monoclinic RbYSn9Ge4O28 (space group C2/c, no. 15) was studied in ML-DFT-r2SCAN, where its r2SCAN-calculated gap in the absence of spin-orbit effects equals 2.8 eV.

Within ML-DFT-r2SCAN, tetragonal ZrCuSn2 intermetallic (space group P4/nmm, no. 129) is found to have a C66 of 68 GPa.

Within ML-r2SCAN+rVV10, the interface between Cu3Au(111) and Pd2Si(11−21) (Fe2P type) (remark: this method failed a lab check) is found to have a work of adhesion (lesser of the work of separation and twice the metal surface energy) of 2.9 J/m2.

Y6PtBr10 (space group P-1) was studied in ML-r2SCAN+rVV10, where its pressure derivative of the band gap equals -106 meV/GPa.

orthorhombic platinum niobium phosphide PtNbP (space group Pnma, no. 62) was studied in ML-DFT-r2SCAN, where its largest principal plasma frequency equals 2.8 eV.

Within ML-DFT-r2SCAN, monoclinic strontium yttrium niobium oxide SrY2Nb2O9 (space group P21/c, no. 14) is found to have a splitting of the top two valence bands of 0.00 eV.

monoclinic rubidium actinium vanadium oxide Rb3AcV2O8 (space group P21/m, no. 11) was studied in ML-DFT-r2SCAN, where its spacing of the two lowest conduction bands in the spin channel of the CBM equals 0.0 eV.

triclinic lanthanum niobium vanadium oxide La3NbV2O9 (space group P-1, no. 2) was studied in ML-r2SCAN+U, where its saturation magnetization equals 0.00 T.